Output of a DFT surrogate for real and hypothetical materials (not simulated directly):

- amorphous Hf44Si38Zr18 oxynitride with 19% N: ML-r2SCAN+rVV10 (remark: a learned potential made the glass) mass density 6.26 g/cc
- amorphous 50B2O3-50Y2O3 (mol%): ML-r2SCAN+rVV10 (remark: a learned potential made the glass) formation energy per atom (E_form) -3.29 eV atom⁻¹
- 1L ZrS2 on a Ta(111) electrode: ML-r2SCAN+rVV10 with HSE06 band edges (remark: this method failed a lab check) n-type Schottky barrier 0.61 eV
- Zn(0001) on top of Zr-terminated SrZrO3(010): ML-r2SCAN+rVV10 (remark: this method failed a lab check) work of separation (WoS) 0.78 J/m²